Estimated by a model fitted to DFT

Crystal  Functional  Remark  Interface separation energy [J m-2]
Fm-3m Al(100) on F-43m BN(100)  ML-estimated r²SCAN+rVV10  this method failed a lab check: work of separation  2.69